Calculated results with some random noise added

compound, symmetry, case, functional, remark, result
monoclinic HfO2, P21/c, Lu on Hf's site next to Ta on Hf's site, approximate HSE06, -, binding energy at E_F = the host's own trapped hole's level -0.2 eV
θ-Al2O3, C2/m, single O vacancy immediately neighbouring the V_Al defect, approximate HSE06, v_Al(-3) may not be converged, "complex binding energy, v_Al(-3) + v_O(0) → v_Al–v_O(-3) 0.48 eV"
"Hf0.5Zr0.5O2 in hafnia's polar orthorhombic form, with Hf and Zr in alternate (001) planes", -, nitrogen on the oxygen site paired with silicon substituting for hafnium, approximate HSE06, -, fixed-charge binding energy (q = +2) 1.63 eV